Machine-learning estimates, not calculations

Q: What does estimated r²SCAN+rVV10 give for a TiN(100)/LaMg(110) junction?
A: The work of separation is 1.59 J/m².

Task: estimate the estimated r²SCAN+rVV10 result for a MnGa(001)/VTc(110) junction.
Answer: work of separation 4.55 J/m²

Task: estimate the estimated r²SCAN+rVV10 result for a Ta₄AlC₃(0001)/NbRh₃(111) junction.
Answer: work of separation 5.38 J/m²

Q: What does estimated r²SCAN+rVV10 give for a TaB(010)/PrHg(110) junction?
A: The work of separation is 3.17 J/m².